Estimates, from a fitted model

Columns: ML-estimated effective mass of electrons [m0]; ML-estimated dielectric constant ε_∞; ML-estimated E_g [electron-volts]; ML-estimated Debye temperature [kelvins]
Y2Se3O9 = 2.01 3.31 4.8 260
FeGaZn3S6 = 7.4 5.7 2.1 320
Cd1.15In0.85Sc0.85Sn0.15O4 = 0.297 4.02 3.6 400
RbAg2I3 = 0.321 3.86 3.3 95
GdFe3(BTe3)4 = 2.39 12.6 0.52 210
GaSb0.1As0.9 = 0.0493 11.6 1.1 330
GeCuS2 = 0.307 8.8 1.9 330
AgGa5Se8 = 0.159 6.8 1.9 230
Sr0.98La0.02SnO3 = 0.377 3.82 4.4 500
LiSe = 0.440 5.6 1.5 260
LiCS = 1.09 3.91 3.5 320
ScFe2TeBr7 = 6.4 4.33 2.3 140
Al0.74In0.26N = 0.304 4.61 3.9 690
Sn0.415Ge0.415V0.155Se2 = 0.92 8.2 1.3 180
MgGeSb2 = 0.074 12.3 0.9 230
Pb0.74Ge0.26Se = 0.082 20.5 0.34 170
Ag0.8Cu0.2InSe2 [I-42d] = 0.076 7.6 1.2 180
ZnGeSb2 [I-42d] = 0.0327 16.2 0.53 260
MgNNa = 0.229 4.20 2.2 590
Pb0.27Sn0.73Se = 0.097 26.7 0.36 200
Eu(AlSe2)2 = 0.53 4.89 2.8 230
Bi9Se14 = 0.124 22.2 0.26 180
mercury(II) nitride (Hg3N2) = 0.181 9.9 0.9 140
zirconium tetraiodide (ZrI4) = 1.85 5.1 2.4 110